# Neural-network predictions for possibly hypothetical materials

[ML-r²SCAN] ordered Ga₀.₆Al₀.₄N (P6₃mc), V_N⁰ center, N-rich conditions: E_f = 4.1 eV
[ML-r²SCAN] ordered Hg₀.₅Cd₀.₅Po (R3m), V_Cd⁰ center, Cd-rich conditions: E_f = 1.5 eV
[ML-r²SCAN] Re₆C₂N (Cmcm), V_N⁰ center, N-rich conditions: E_f = 2.1 eV
[ML-r²SCAN] YPd₄B₄ (P4₂/nmc), V_Y⁰ center, Y-rich conditions: E_f = 3.8 eV
[ML-r²SCAN] AgN₄O₁₀ (Cm), V_O⁰ center, O-rich conditions: E_f = 0.3 eV
[ML-r²SCAN] Sr₂Si₃O₈ (P2₁/c), V_Si⁰ center, Si-rich conditions: E_f = 12.7 eV
[ML-r²SCAN] ordered Ga₀.₆₂₅In₀.₃₇₅ (Cmmm), V_Ga⁰ center, Ga-rich conditions: E_f = -0.2 eV
[ML-r²SCAN] Y₄La₂TiSbO₁₂ (C2/m), V_Y⁰ center, Y-rich conditions: E_f = 4.1 eV
[ML-r2SCAN+rVV10] Sr₂BiCoTi₂O₉ (P3c1), V_O⁰ center, O-rich conditions: E_f = 3.8 eV
[ML-r²SCAN] Mn2Rh5Ga (P4/mmm), neutral Mn vacancy, Mn-rich: E_f = 2.6 eV
[ML-r²SCAN] Ba₅ScTi₄O₁₅ (Cm), V_O⁰ center, O-rich conditions: E_f = -0.2 eV
[ML-r²SCAN] LaBiGa (Pnma), V_La⁰ center, La-rich conditions: E_f = 3.2 eV
[ML-r²SCAN] LaAg₆Si₂ (P4/mmm), V_La⁰ center, La-rich conditions: E_f = 4.3 eV
[ML-r²SCAN] CoNbO₄ (I4₁md), V_Nb⁰ center, Nb-rich conditions: E_f = 14.0 eV
[ML-r²SCAN] CaAg₂GeS₄ (I4̄2m), V_Ca⁰ center, Ca-rich conditions: E_f = 5.2 eV
[ML-r²SCAN] C₁₃H₁₇BrO₅S (P2₁), V_Br⁰ center, Br-rich conditions: E_f = 2.1 eV
[ML-r²SCAN] LaY₄Ag₅ (P4/mmm), V_Y⁰ center, Y-rich conditions: E_f = 1.9 eV
[ML-r²SCAN] Sc₅Zr₃N₈ (R3̄m), V_N⁰ center, N-rich conditions: E_f = 4.2 eV
[ML-r2SCAN+rVV10] Cd₃In₂Te₆ (R3), V_Te⁰ center, Te-rich conditions: E_f = 1.8 eV
[ML-r²SCAN] La₃Mg₂Au₃In (Amm2), V_Au⁰ center, Au-rich conditions: E_f = 2.1 eV
[ML-r2SCAN+rVV10] Sr₄CdSiTe₂O (P6₃/mmc), V_O⁰ center, O-rich conditions: E_f = 6.2 eV
[ML-r2SCAN+rVV10] Ba2Y2S5 (I4/mmm), neutral S vacancy, S-rich: E_f = 3.8 eV
[ML-r²SCAN] Nb₁₄V₂₁Ni₂₄Ge₅Pt₁₆ (P2), Vac_Ge⁰ center, Ge-rich conditions: E_f = 2.7 eV
[ML-r²SCAN] langasite-type Ca₃Ga₃NbSi₂O₁₄, V_O⁰ center, O-rich conditions: E_f = 4.8 eV
[ML-r²SCAN] LiIr₂ (Fd3̄m), V_Ir⁰ center, Ir-rich conditions: E_f = 1.4 eV
[ML-r2SCAN+rVV10] Ba₄Na₃Sc₄AgSe₄S₈ (Cm), V_Se⁰ center, Se-rich conditions: E_f = 3.0 eV
[ML-r²SCAN] V₁₁Ga₃Si₂ (Fmm2), Vac_Si⁰ center, Si-rich conditions: E_f = 3.8 eV
[ML-r²SCAN] GdBiO₂ (R3̄m), V_O⁰ center, O-rich conditions: E_f = 4.6 eV
[ML-r2SCAN+rVV10] SnSe (Pnma), neutral Se vacancy, Se-rich: E_f = 2.4 eV
[ML-r2SCAN+rVV10] TcSeS (R3m), V_Tc⁰ center, Tc-rich conditions: E_f = 4.9 eV
[ML-r2SCAN+rVV10] Mn₃FeTe₄ (P3̄m1), V_Mn⁰ center, Mn-rich conditions: E_f = 0.3 eV
[ML-r²SCAN] Ti5Ru6Ga (Immm), neutral Ru vacancy, Ru-rich: E_f = 2.3 eV